A fitted model's guesses for possibly hypothetical materials (not first-principles results).

Crystal	Space group	System	Method	Remark	Result
C15H12BrFP2O4	P1, no. 1	-	ML-r2SCAN+rVV10	-	modulus of rigidity 5.0 GPa
Be3ZnSe4	P3m1	-	ML-r²SCAN	-	ion-clamped dielectric constant (r²SCAN) 5.73
RbAgCe2S4	Cmcm, no. 63	300 K	ML-r2SCAN+rVV10	-	monoisotopic lattice thermal conductivity 1.94 W/m-K
GaAs0.1875Sb0.8125/GaAs0.25Sb0.75 on GaAs0.5625Sb0.4375(001)	-	-	ML-HSE06 + spin-orbit coupling	this method failed a lab check	VBO (GaAs0.1875Sb0.8125 − GaAs0.25Sb0.75) 0.05 eV
amorphous Ta86B8Si6 oxide	-	-	ML-r²SCAN	a learned potential made the glass	static k value 16.3
IrSn3	P6_3/mmc, no. 194	(0001) face	ML-r²SCAN	-	electron work function 4.31 eV
PbHfO3/KNbO3 on CaZrO3(001)	-	-	an ML model of a dielectric-dependent hybrid + spin-orbit coupling	this method failed a lab check	CBO (KNbO3 − PbHfO3) -0.95 eV
BaSiTeSe2	Pnma, no. 62	-	ML-r²SCAN	-	modulus of rigidity 14.8 GPa
Ba2ZnGa	P2_1/m, no. 11	-	ML-revTPSS	-	predicted bandgap 0.00 eV
corundum-type In2O3(0001)/AgMg(110) interface	-	-	ML-r2SCAN+rVV10	this method failed a lab check	work of separation 1.82 J/m^2
Pr2SbO5F	P21/c	-	ML-r²SCAN	-	modulus of rigidity 62 GPa
Ba2Zn3	Immm, no. 71	-	ML-r²SCAN	-	enthalpy of formation -0.18 eV per atom
Y3GaO6	Ia-3, no. 206	-	ML-HSE	-	predicted bandgap 3.53 eV
W(110) on LiF(001) (rock salt structure)	-	-	ML-r2SCAN+rVV10 with HSE06 band edges	-	n-type barrier height 5.97 eV
P42/mnm MgF2(110) on F-43m BAs(110)	-	-	ML-r2SCAN+rVV10 with HSE06 band edges	-	VBO (MgF2 − BAs) -6.52 eV
Y2NiRhAs2	Pmc2_1, no. 26	-	ML-r²SCAN	-	unscreened plasma frequency 2.12 eV